Rough figures, taken from calculations and perturbed at random.

Entry for the Li–Li complex (Liᵢ–Li_{Ga}) in monoclinic Ga₂O₃: approximate r²SCAN binding energy (positive if they attract) (Li_Ga(-2) + Li_i(+1) → Li_Ga–Li_i(-1)) = about 1.95 eV.
For reference, the approximate r²SCAN with HSE06 band edges hole barrier for a V₅Si₃/Si(110) Schottky contact, with segregated Ti (remark: this method failed its lab check) is 0.77 eV.
Entry for La on Ca's site next to Na on Ca's site in CaF2 (Fm-3m): approximate HSE06 binding energy (positive if they attract) (between neutral defects) = about 8.36 eV.
The approximate r²SCAN with HSE06 band edges value of the hole barrier for a NbPd₃/AlSb(110) Schottky contact (remark: this method failed its lab check) is about 0.38 eV.
Based on approximate r²SCAN, the solute-vacancy binding energy (positive if they attract) for diffusion of Ni-site Sn via Ni vacancies in Ni (Fm-3m, #225, fcc) is estimated at about 0.35 eV.
The partition energy (inside Ge less inside Si) for the F interstitial at the interface between Ge and the Si(001) substrate (impurity sheet density 1.69×10¹⁴ cm⁻²), according to approximate HSE06, is about 0.1 eV.
The approximate r²SCAN number for the migration barrier (within the (0 0 1) plane) of Inᵢ migration in ZnO (P6₃mc, #186, wurtzite, +3 charge state) (remark: r2SCAN's barrier changed by +0.34 eV from the smaller supercell to the larger, so it may not be converged in the cell's size) is about 1.62 eV.
For Fe on Ga's site next to Si on Ga's site in β-Ga2O3 (C2/m), approximate HSE06 gives the binding energy (positive if they attract) (between neutral defects) as about 0.57 eV.
If approximate r²SCAN+rVV10 with HSE06 band edges is used for Bi2Se3 on phosphorene (remark: unreliable, as it has next to no gap; this method failed a lab check: barrier for holes), the resulting hole barrier from the lower sheet into the upper is 0.7 eV.
We consider a hexagonal MoSe₂(0001)/tetragonal InGaP₂(112) [zincblende (110)] junction, for which the approximate r²SCAN+rVV10 with HSE06 band edges valence offset (film less substrate) is 0.19 eV.
[approximate HSE06 (Ansatz, unrelaxed)] The shift of the electron barrier for substitutional Ga on Si site 2 (2 Ge and 2 Si neighbors) in layer 2 of the a-Ti₀.₅₀(Si,Ge)0.50/Si₀.₅Ge₀.₅ interface (sample 3) is about 0.2 eV.
The free energy of segregation to grain boundaries that approximate r²SCAN assigns to lead in silver at 650 K is -0.05 eV.
In this work, the segregation energy (from the interior of Si0.75Ge0.25) for As in place of Ge or Si at the interface of Si0.75Ge0.25 on Si(110) (1.19×10¹⁴ per cm²) (remark: the alloy is an ordered stand-in) at the approximate r²SCAN level is 0.1 eV.
